Approximate values from a learned model:

AgMg(110)/MoSi-terminated Mo$_5$Si$_3$(110) (W5Si3 type) | ML-r2SCAN+rVV10 (remark: this method failed a lab check) | separation work: 2.6 J m⁻²
copper(II) sulfide (space group #164) | ML-DFT-HSE06 | predicted band gap: 0.0 eV
(100)-oriented Th$_{10}$Hf$_3$Te$_{26}$ surface (space group #13) | ML-DFT-r2SCAN | surface energy σ: 0.3 J m⁻²
Si2Tc2SnPbO10 (space group P21/c) | ML-r2SCAN+rVV10 | formation enthalpy: -2.1 eV atom⁻¹
amorphous Nb75Sn13In7W5 oxide | ML-DFT-r2SCAN (remark: a learned potential made the glass) | ε(0): 20
GaSb/In$_{0.0625}$Al$_{0.4375}$Ga$_{0.5}$As heterojunction on a (001) InP substrate | ML-HSE06 with spin–orbit coupling (remark: this method failed a lab check) | band offset CBM(second layer) − CBM(first layer): -0.3 eV
BaCrF$_5$ (space group #19) | ML-DFT-r2SCAN | formation enthalpy: -3.6 eV atom⁻¹
CoSb/a-HfO$_2$, interfacial oxygen 4.5 nm⁻² | ML-DFT-r2SCAN (remark: a learned potential made the glass; this method failed a lab check) | WF_eff: 5.2 eV
amorphous N$_{47}$W$_{53}$ | ML-DFT-r2SCAN (remark: a learned potential made the glass) | energy of formation: -0.1 eV atom⁻¹
magnesium selenite (space group #62) | ML-DFT-r2SCAN | isotopically pure average lattice thermal conductivity at 300 K (r2SCAN, BTE): 6 W/mK
R-3m CdCl2(0001) on P63/mmc BaNiO3(10-10) | ML-r2SCAN+rVV10 with HSE06 band edges | band offset VBM(film) − VBM(substrate): -3.1 eV
amorphous Ga$_{39}$Ge$_{14}$Se$_{15}$Te$_{32}$ | ML-r2SCAN+rVV10 (remark: a learned potential made the glass) | density ρ: 5.2 g cm⁻³
ScNbC$_2$ (space group #62) | ML-DFT-r2SCAN | formation enthalpy: -0.6 eV atom⁻¹
crystalline Mg$_3$Tl/a-Al$_2$O$_3$, interfacial oxygen 2 nm⁻² | ML-DFT-r2SCAN (remark: a learned potential made the glass) | unrelaxed interfacial separation energy per unit area: 2.3 J m⁻²
Pd6Al2P (space group P-62m) | ML-DFT-r2SCAN | incompressibility: 170 GPa
magnesium metasilicate (space group #12), Mg vacancy (V$_{Mg}$) diffusion, ion charge: 2, path: the easiest | ML-HSE06 on a learned potential's paths | activation barrier for hopping: 1.2 eV
Si(001) contacted by TaMoN, with B segregated at the interface | ML-DFT-r2SCAN | interfacial energy: 0.6 J m⁻²
In$_3$GaCuPd (space group #123) | ML-DFT-r2SCAN | shear elastic modulus: 23 GPa
Na$_3$Ba$_2$V$_6$B$_6$ (space group #139) | ML-r2SCAN+rVV10 | shear elastic modulus: 26 GPa
Ba$_3$AlF$_9$ (space group #62), O$_{F}$ center | ML-DFT-HSE06 (remark: further charges may be stable) | trap level E$_t$ − E$_v$ (-1/0): 3.6 eV
amorphous SiO$_2$–HfO$_2$ dielectric stack incorporating a layer of Tl–Nb–O with cation fractions of 50% Tl and 50% Nb | ML-DFT-r2SCAN (remark: a learned potential made the glass; this method failed a lab check; the HfO2 is largely crystalline) | threshold voltage shift: -0.64 V
AuCa/a-SiO$_2$ | ML-DFT-r2SCAN (remark: a learned potential made the glass; this method failed a lab check) | WF_eff: 3.1 eV
Na2RbFeF6 (space group Fm-3m) | ML-r2SCAN, quasi-harmonic to first order | r²SCAN orientation-averaged coefficient of linear thermal expansion at 300 K: 32 ppm/K
LaPtCu3 (space group Cmcm), (101) surface | ML-DFT-r2SCAN | workfunction: 3.6 eV
(001)-oriented Sc$_4$GeN$_5$ surface (space group #139) | an ML model of the study of adsorption in HSE06+D4 (starting from r2SCAN's structures) | O* adsorption energy ΔE$_{ads}$ (hybrid DFT, HSE06+D4): 0.5 eV
Mg$_2$Cd$_5$Zn$_2$S$_9$ (space group #5) | ML-HSE06 with spin-orbit coupling | predicted band gap: 2.8 eV
(100)-oriented Y$_6$Pd$_5$Ga surface (space group #65) | ML-DFT-r2SCAN | workfunction: 3.5 eV
Na$_2$NiCoF$_6$ (space group #14) | ML-r2SCAN+U | hole effective mass: 15 m₀
Zr$_3$Te(101) on InGaO$_3$(0001) | ML-r2SCAN+rVV10 with HSE06 band edges (remark: this method failed a lab check) | n-type SBH: -0.4 eV
Zr$_2$TaC$_3$ (space group #12), V$_{C}$ (q = 0) center, μ_C at the C-rich limit | ML-DFT-r2SCAN | formation energy: 1.0 eV
(112)-oriented Sc$_2$CuIn surface (space group #123) | ML-DFT-r2SCAN | workfunction: 3.6 eV
ZnCdSi$_2$N$_4$ (space group #43) | ML-DFT-HSE06 | ion-clamped dielectric constant: 4.9